Surrogate-model predictions

Q: What does ML-estimated r2SCAN give for Te hopping via vacancies in TaN [P-6m2] (WC-type, on N's site, paired with a vacancy of N)?
A: The diffusion barrier is 5.53 eV.

Task: estimate the ML-estimated HSE06 result for Cr(i) in charge state +4 in SnO2 [P42/mnm] (rutile).
Answer: migration enthalpy 1.13 eV

Task: estimate the surrogate HSE06 result for Ni migration by the interstitial mechanism in SiC [F-43m] (3C, charge +2).
Answer: energy barrier for diffusion (excluding formation) 2.82 eV

Q: What does ML-estimated r2SCAN give for Na(In) diffusing via V(In) in charge state -5 in In2O3 [Ia-3] (bixbyite)?
A: The energy barrier for diffusion (excluding formation) is 1.95 eV.

Task: estimate the ML-estimated r2SCAN result for vacancy-mediated Ti diffusion in ZnTe [F-43m] (zinc-blende, on Zn's site, paired with a vacancy of Zn, charge -1).
Answer: long-range migration barrier 1.42 eV

Q: What does surrogate r2SCAN give for the +4 state of mobile interstitial Si in InGaAs2 [P-4m2] (ordered zinc-blende)?
A: The rate-limiting migration barrier is 1.39 eV.

Q: What does ML-estimated r2SCAN give for Si_i in the +4 charge state in zinc-blende GaP?
A: The hopping barrier for long-range diffusion is 1.95 eV.

Q: What does surrogate HSE06 give for Sr_Al–V_Al pair carrying total charge -4 in α-Al2O3?
A: The migration barrier is 2.64 eV.

Q: What does surrogate r2SCAN give for the +1 state of mobile interstitial Ge in Si [Fd-3m] (diamond-cubic)?
A: The kinetic barrier to long-range diffusion is 0.79 eV.

Q: What does surrogate r2SCAN give for Y interstitial, q = +3 in ZnO (wurtzite)?
A: The activation energy for migration is 1.08 eV.

Q: What does ML-predicted r2SCAN give for Pt(i) with charge +2 in Si3N4 (β-phase)?
A: The migration enthalpy is 0.68 eV.

Q: What does ML-predicted HSE06 give for Hf migration by the interstitial mechanism in LaAlO3 [R-3c] (rhombohedral, charge +2)?
A: The rate-limiting migration barrier is 1.63 eV.

Q: What does surrogate r2SCAN give for the Fe_N-V_N pair in ZrN (rock-salt)?
A: The long-range migration barrier is 3.73 eV.

Q: What does ML-HSE06 give for vacancy-mediated Be_B (V_B partner) [-4] in zinc-blende BAs?
A: The energy barrier for diffusion (excluding formation) is 3.49 eV.

Task: estimate the estimated r2SCAN result for Ti_int in charge state +2 in C [Fd-3m] (diamond-cubic).
Answer: long-range migration barrier 2.15 eV

Task: estimate the ML-estimated r2SCAN result for B atom at an interstitial site [+1] in bixbyite Y2O3.
Answer: migration energy 1.58 eV

Task: estimate the ML-estimated r2SCAN result for the +1 state of interstitially diffusing W in GaSb (zinc-blende).
Answer: kinetic barrier to long-range diffusion 1.12 eV

Q: What does ML-predicted r2SCAN give for interstitial Ta with charge +5 in TiO2 (rutile)?
A: The migration barrier is 1.38 eV.

Task: estimate the ML-predicted r2SCAN result for Te migration by the interstitial mechanism in HfO2 [Pca21] (polar orthorhombic, charge 0).
Answer: activation energy for migration 1.14 eV

Task: estimate the ML-HSE06 result for nitrogen migration by the interstitial mechanism in Sc2O3 [Ia-3] (bixbyite, charge +1).
Answer: migration barrier 1.7 eV

Task: estimate the ML-predicted r2SCAN result for Te substituting O and migrating via a O vacancy carrying total charge +2 in quartz-type GeO2.
Answer: migration energy 3.12 eV

Q: What does ML-estimated r2SCAN give for the interstitial Co atom [+1] in ZrO2 (tetragonal)?
A: The rate-limiting migration barrier is 2.03 eV.

Q: What does ML-estimated r2SCAN give for Pd on interstitial sites carrying total charge +1 in BN (hexagonal)?
A: The rate-limiting migration barrier is 0.2 eV.

Q: What does estimated r2SCAN give for Se_int carrying total charge +2 in fluorite CaF2?
A: The activation energy for migration is 1.49 eV.